Machine-learning estimates, not calculations

formula & functional & remark & result \\
\hline
ZrC(100) [Fm$\bar{3}$m] covered by MgAu(110) [Pm$\bar{3}$m] & surrogate r2SCAN+rVV10 & - & work of interfacial separation 1.62 J m⁻² \\
MoC(10$\bar{1}$0) [P$\bar{6}$m2] covered by VNi$_{3}$(112) [I4/mmm] & surrogate r2SCAN+rVV10 & - & work of interfacial separation 5.46 J m⁻² \\
IrGe(001) [Pnma] covered by Ni$_{3}$Ge(111) [Pm$\bar{3}$m] & surrogate r2SCAN+rVV10 & - & work of interfacial separation 3.01 J m⁻² \\
Pm-3m LaPb3(100) on P-3m1 Sc2C(10-10) & surrogate r2SCAN+rVV10 & - & work of interfacial separation 1.74 J m⁻² \\
PdSi(101) [Pnma] covered by Nb$_{21}$S$_{8}$(100) [I4/m] & surrogate r2SCAN+rVV10 & - & work of interfacial separation 2.94 J m⁻² \\
MnSe(100) [Fm$\bar{3}$m] covered by Nd$_{2}$O$_{2}$Se(01$\bar{1}$1) [P$\bar{3}$m1] & surrogate r2SCAN+rVV10 & - & work of interfacial separation 1.02 J m⁻² \\
BaAg$_{2}$(112) [Imma] covered by V$_{3}$B$_{4}$(001) [Immm] & surrogate r2SCAN+rVV10 & - & work of interfacial separation 2.11 J m⁻² \\
ScAlN$_{2}$(010) [Pmc2$_{1}$] [wurtzite (10-10)] covered by AlF$_{3}$(10$\bar{1}$4) [R$\bar{3}$c] & surrogate r2SCAN+rVV10 & - & work of interfacial separation 2.49 J m⁻² \\
SrHCl(001) [P4/nmm] covered by V(110) [Im$\bar{3}$m] & surrogate r2SCAN+rVV10 & this method failed a lab check: work of separation & work of interfacial separation 0.69 J m⁻² \\
InF$_{3}$(10$\bar{1}$4) [R$\bar{3}$c] covered by Ti$_{2}$AlN(0001) [P6$_{3}$/mmc] & surrogate r2SCAN+rVV10 & this method failed a lab check: work of separation & work of interfacial separation 3.96 J m⁻² \\
YAlO$_{3}$(100) [Pnma] covered by Cr(110) [Im$\bar{3}$m] & surrogate r2SCAN+rVV10 & this method failed a lab check: work of separation & work of interfacial separation 2.06 J m⁻² \\
Fm-3m Co2MnSi(110) on I4mm BaSrTi2O6(100) [perovskite (110)] & surrogate r2SCAN+rVV10 & this method failed a lab check: work of separation & work of interfacial separation 1.32 J m⁻² \\
film of Cd(0001) on Ti-terminated Ti$_{2}$SC(0001) & surrogate r2SCAN+rVV10 & this method has passed no lab check, and failed one on pairs that react & work of separation (WoS) 2.93 J m⁻² \\
P63mc BeO(10-10) on Pnnm FeAs2(010) & surrogate r2SCAN+rVV10 & - & work of interfacial separation 0.42 J m⁻² \\
film of Ce(001) on V$_{2}$C(110) & surrogate r2SCAN+rVV10 & this method has passed no lab check, and failed one on pairs that react & work of separation (WoS) 3.37 J m⁻² \\
NaBr(110)/K₂PtCl₄(201) stack & surrogate r2SCAN+rVV10 & - & work of interfacial separation 0.24 J m⁻² \\
film of Pb(111) on HfN(001) & surrogate r2SCAN+rVV10 & this method has passed no lab check, and failed one on pairs that react & work of separation (WoS) 1.47 J m⁻² \\
NiAs(10$\bar{1}$0) [P6$_{3}$/mmc] covered by Ti$_{3}$O(0001) [P$\bar{3}$1c] & surrogate r2SCAN+rVV10 & - & work of interfacial separation 3.8 J m⁻² \\
Fm-3m HfC(100) on Fm-3m HoTe(100) & surrogate r2SCAN+rVV10 & - & work of interfacial separation 1.13 J m⁻² \\
Cmcm HfGe2(021) on Pm-3m VIr3(100) & surrogate r2SCAN+rVV10 & - & work of interfacial separation 4.25 J m⁻² \\
film of Pt(111) on BeO(10$\bar{1}$0) & surrogate r2SCAN+rVV10 & this method failed a lab check: a work of adhesion's change between two substrates & work of separation (WoS) 0.81 J m⁻² \\
Al(110) [Fm$\bar{3}$m] covered by Nb$_{6}$C$_{5}$(11$\bar{1}$) [C2/m] & surrogate r2SCAN+rVV10 & - & work of interfacial separation 3.21 J m⁻² \\
HgCdTe$_{2}$(100) [P$\bar{4}$m2] [zincblende (110)] covered by RhSi(100) [P2$_{1}$3] & surrogate r2SCAN+rVV10 & this method failed a lab check: work of separation & work of interfacial separation 0.91 J m⁻² \\
BP(110) [F$\bar{4}$3m] covered by BaCl$_{2}$(100) [Pnma] & surrogate r2SCAN+rVV10 & - & work of interfacial separation 0.67 J m⁻² \\
PbI$_{2}$(0001) [P6$_{3}$mc] covered by Bi$_{2}$O$_{2}$Te(103) [I4/mmm] & surrogate r2SCAN+rVV10 & - & work of interfacial separation 0.26 J m⁻² \\
YCuS$_{2}$(101) [Pnma] covered by Ca$_{2}$Si(001) [Pnma] & surrogate r2SCAN+rVV10 & - & work of interfacial separation 1.24 J m⁻² \\
BaO$_{2}$(001) [I4/mmm] covered by Sr$_{2}$Ru$_{3}$O$_{10}$(10$\bar{1}$) [C2/m] & surrogate r2SCAN+rVV10 & this method failed a lab check: work of separation & work of interfacial separation 0.66 J m⁻² \\
TlSbTe$_{2}$(0001) [R$\bar{3}$m] covered by C(111) [Fd$\bar{3}$m] & surrogate r2SCAN+rVV10 & - & work of interfacial separation 1.06 J m⁻² \\
P-6m2 WC(10-10) on P42/mnm NiF2(100) & surrogate r2SCAN+rVV10 & this method failed a lab check: work of separation & work of interfacial separation 0.67 J m⁻² \\
Cu(110) [Fm$\bar{3}$m] covered by TiSi$_{2}$(010) [Cmcm] & surrogate r2SCAN+rVV10 & - & work of interfacial separation 3.64 J m⁻² \\
TiRe(100) [Pm$\bar{3}$m] covered by Ti$_{8}$Se$_{3}$(001) [C2/m] & surrogate r2SCAN+rVV10 & - & work of interfacial separation 4.83 J m⁻² \\
R3m NiS(10-11) on I4/mmm Ba2ZrO4(001) & surrogate r2SCAN+rVV10 & this method failed a lab check: work of separation & work of interfacial separation 0.56 J m⁻² \\